# Estimates from a network trained on simulations for real and hypothetical materials (not calculations)

When the (0001) surface of Ag7ScF12 (R-3) is calculated with ML-r2SCAN+D4, the work function Φ is 6.4 eV.
When amorphous Se-As-Sb (12 at.% As and 11 at.% Sb, balance Se) is calculated with ML-r2SCAN+rVV10 (remark: a learned potential made the glass), the formation energy per atom (E_form) is 0.0 eV/atom.
When the Y3Al/amorphous alumina interface is calculated with ML-r2SCAN meta-GGA (remark: a learned potential made the glass), the ideal work of separation with unrelaxed surfaces is 3.6 J m-2.
We ran ML-r2SCAN with hybrid band edges on amorphous Lu0.6Ga0.4O1.5 on Si (remark: a learned potential made the glass; this method failed a lab check) and found that its conduction band offset (barrier for electrons) is 0.9 eV.
When the Al1 Ga1 Ge4 Rb2 (001) surface (P21/c, no. 14) is calculated with ML-r2SCAN meta-GGA, the γ_surf is 0.5 J m-2.
When a film of tin(100) on gallium nitride (10−10) is calculated with ML-r2SCAN+rVV10 with HSE06 band edges, the Φ_Bn is 1.1 eV.
When the Al1 Sc1 Se3 (001) surface (P21/m, no. 11) (from the bulk band edges) is calculated with ML-r2SCAN+rVV10, the ionization energy is 6.2 eV.
When single-layer titanium trisulfide in contact with molybdenum(110) is calculated with ML-r2SCAN+rVV10, the work of separation without relaxation is 5.5 J m-2.